Estimated by a model fitted to DFT

formula, functional, remark, result
P42/mnm RuO2(100) on P-3m1 HfTe2(0001), ML-predicted r2SCAN+rVV10, -, work of separation (WoS) 0.35 J/m2
MoO3(100) with a HfB2(11-20) overlayer, ML-predicted r2SCAN+rVV10, this method failed a lab check: work of separation, work of separation (WoS) 2.84 J/m2
hexagonal CdS(10-10) with a SrGa4(103) overlayer, ML-predicted r2SCAN+rVV10, this method failed a lab check: work of separation, work of separation (WoS) 0.88 J/m2
P63/mmc GaS(0001) on R-3c CaCO3(21-34), ML-predicted r2SCAN+rVV10, -, work of separation (WoS) 0.22 J/m2
GdSb(100) with an InTe(111) overlayer, ML-predicted r2SCAN+rVV10, -, work of separation (WoS) 0.86 J/m2
Y(0001) deposited on TiAl-terminated Ti3AlC(111), ML-predicted r2SCAN+rVV10, "this method has passed no lab check, and failed one on pairs that react", interfacial cleavage energy 2.82 J/m2
Fm-3m CoSi2(111) on Fm-3m NiSi2(110), ML-predicted r2SCAN+rVV10, -, work of separation (WoS) 2.17 J/m2
Ce(111) deposited on LiYF4(101), ML-predicted r2SCAN+rVV10, this method failed a lab check: a work of adhesion's change between two substrates, interfacial cleavage energy 0.74 J/m2
Pd(111) with a V3Si(100) overlayer, ML-predicted r2SCAN+rVV10, -, work of separation (WoS) 4.87 J/m2
YGa2(11-20) with a FeRh(100) overlayer, ML-predicted r2SCAN+rVV10, -, work of separation (WoS) 3.18 J/m2
Al(111) deposited on CaMoO4(001), ML-predicted r2SCAN+rVV10, this method failed a lab check: a work of adhesion's change between two substrates, interfacial cleavage energy 0.8 J/m2
Ta(110) deposited on C-terminated WC(0001), ML-predicted r2SCAN+rVV10, "this method has passed no lab check, and failed one on pairs that react", interfacial cleavage energy 8.33 J/m2
β-MoTe2(001) with a NbO(100) overlayer, ML-predicted r2SCAN+rVV10, -, work of separation (WoS) 1.68 J/m2
Bi12SiO20(110) with a V(110) overlayer, ML-predicted r2SCAN+rVV10, this method failed a lab check: work of separation, work of separation (WoS) 3.89 J/m2
GdSb(100) with a Ta4N5(100) overlayer, ML-predicted r2SCAN+rVV10, -, work of separation (WoS) 2.13 J/m2
Fm-3m Ir2P(100) on Fm-3m Au(111), ML-predicted r2SCAN+rVV10, -, work of separation (WoS) 3.14 J/m2
P63/mmc PdTe(10-10) on Pm-3m NiAl(110), ML-predicted r2SCAN+rVV10, -, work of separation (WoS) 1.76 J/m2
Co2Al9(001) with a CoSn2(110) overlayer, ML-predicted r2SCAN+rVV10, -, work of separation (WoS) 2.16 J/m2
InGa3N4(010) [wurtzite (11-20)] with a ZnGa2O4(111) overlayer, ML-predicted r2SCAN+rVV10, -, work of separation (WoS) 2.12 J/m2
AlP(111)A with a Ti2O(0001) overlayer, ML-predicted r2SCAN+rVV10, this method failed a lab check: work of separation, work of separation (WoS) 3.19 J/m2
SmRh(111) with a HfB2(10-11) overlayer, ML-predicted r2SCAN+rVV10, -, work of separation (WoS) 3.55 J/m2
BAs(110) with a Ca(110) overlayer, ML-predicted r2SCAN+rVV10, this method failed a lab check: work of separation, work of separation (WoS) 1.85 J/m2
Pd2B(101) with a Fe3Al2Si4(010) overlayer, ML-predicted r2SCAN+rVV10, -, work of separation (WoS) 3.02 J/m2
Fddd RuAl2(001) on F-43m ZnSe(111)A, ML-predicted r2SCAN+rVV10, -, work of separation (WoS) 1.16 J/m2